# Surrogate-model predictions for materials that may not exist (not calculations)

monoclinic C7H6CuClN4 (C2) by ML-r2SCAN+rVV10 => energy separation between the two highest valence bands 0.01 eV